Approximate values from a learned model for known or invented materials

1. Li2SiAsAuSe7 (P2, #3): ML-r²SCAN+rVV10 ∂Eg/∂p -82 meV/GPa
2. FeGa2AsS3 (I212121, #24): ML-r2SCAN ∂Eg/∂p -25 meV/GPa
3. Cu2(OH)3Br (P21/m): ML-r²SCAN+rVV10 ∂Eg/∂p 0 meV/GPa
4. AgYF4 (Cmcm, #63): ML-r2SCAN ∂Eg/∂p -39 meV/GPa
5. Al5AgS7O (P63/mmc): ML-r2SCAN ∂Eg/∂p 7 meV/GPa
6. Al5Tl9Bi6P20 (I-42m, #121): ML-r2SCAN ∂Eg/∂p 7 meV/GPa
7. Zn2CdP3Se9 (P2221, #17): ML-r²SCAN+rVV10 ∂Eg/∂p -4 meV/GPa
8. MgAu2(SO4)4 (Pna21): ML-r2SCAN ∂Eg/∂p 30 meV/GPa